Estimates, from a fitted model

# ML-estimated cell parameter a [ångströms]; ML-estimated formation enthalpy [eV per atom]; ML-estimated bulk modulus [GPa]; ML-estimated Debye characteristic temperature [K]; ML-estimated average atomic volume [Å^3]
cubic Yb$_{3}$SrO (space group Pm-3m, cubic) is 5.001, -1.37, 42, 197, 27.8
trigonal Cs$_{2}$TcCl$_{6}$ (space group P-3m1, trigonal) is 9.31, -1.67, 13, 145, 29.9
cubic NdPt$_{4}$Zn (space group F-43m, cubic) is 6.97, -0.78, 180, 257, 17.28
cubic Y$_{2}$SnS$_{4}$ (space group I-43d, cubic) is 9.63, -1.80, 64, 282, 23.3
Eu(RbO)3 (space group P63/m) is 7.94, -2.12, 37, 206, 23.1
cubic Ba$_{0.84}$Sr$_{0.16}$LiF$_{3}$ (space group Pm-3m, cubic) is 4.104, -3.81, 72, 406, 12.90
tetragonal CuNi$_{2}$P (space group I-42d, tetragonal) is 7.34, -0.40, 170, 338, 11.27
rhombohedral Ba$_{4}$CeO$_{12}$Si$_{3}$ (space group R-3m, rhombohedral) is 8.62, -3.42, 90, 385, 15.52
cubic MgMoFeO$_{4}$ (space group Fd-3m, cubic) is 8.35, -2.20, 140, 489, 11.16
tetragonal SrTb$_{2}$Ga$_{2}$O$_{7}$ (space group P4$_{2}$/mnm, tetragonal) is 5.192, -3.13, 160, 485, 12.46
hexagonal MgNiSi (space group P6$_{3}$/mmc, hexagonal) is 4.874, -0.43, 110, 467, 14.09
cubic CeK (space group Fm-3m, cubic) is 6.44, 0.14, 9, 120, 52.7
cubic Sr$_{2}$CrSe$_{6}$Mo (space group Fm-3m, cubic) is 8.99, -1.18, 52, 209, 24.0
tetragonal La$_{1.4}$MnSr$_{0.6}$O$_{4}$ (space group I4/mmm, tetragonal) is 4.347, -3.13, 120, 395, 13.66
trigonal Ta$_{2}$Pd$_{3}$S$_{8}$ (space group P-3m1, trigonal) is 5.668, -0.75, 28, 208, 20.1
hexagonal Nb$_{6}$YSi$_{6}$ (space group P6/mmm, hexagonal) is 6.40, -0.69, 170, 544, 16.37
BaDyNi4O7 (space group P31c) is 6.69, -2.03, 130, 389, 12.33
BaNiPF (space group P4/nmm) is 4.133, -2.06, 69, 292, 18.81
SmOs4Ge12 (space group Im-3) is 8.03, -0.22, 150, 330, 17.11
hexagonal Ba$_{3}$Cr$_{2}$TeO$_{9}$ (space group P-62c, hexagonal) is 6.019, -2.57, 120, 396, 13.93
rhombohedral TlMoCl$_{6}$ (space group R3, rhombohedral) is 8.72, -1.03, 13, 144, 27.4
LaPdGe3 (space group I4mm) is 4.438, -0.73, 90, 283, 20.0
tetragonal Mo$_{0.4}$Mn$_{4.6}$GeB$_{2}$ (space group I4/mcm, tetragonal) is 6.173, -0.32, 160, 540, 10.79
tetragonal La$_{2}$Si$_{12}$Os (space group P4/nbm, tetragonal) is 8.90, -0.34, 110, 437, 18.23
CeFe2Si2 (space group I4/mmm) is 3.989, -0.60, 110, 398, 16.07
Sc6NiSe2 (space group P-62m) is 7.57, -0.98, 80, 298, 20.0
rhombohedral CuTaSn$_{2}$ (space group R-3m, rhombohedral) is 4.306, -0.10, 110, 245, 19.56
Fe2.538Ga0.282Sc0.07O4 (space group Fd-3m) is 8.33, -1.80, 190, 553, 10.45
Nd2Pd1.56Mg1.44 (space group P4/mbm) is 8.22, -0.64, 59, 207, 24.0
tetragonal P$_{2}$GaNi$_{2}$ (space group I4/mmm, tetragonal) is 3.694, -0.50, 130, 376, 13.30
CuI2 (space group R-3m) is 4.739, -0.22, 18, 131, 31.9
tetragonal Ca$_{1.88}$Nd$_{0.12}$CoO$_{4}$ (space group I4/mmm, tetragonal) is 3.752, -2.44, 140, 485, 11.99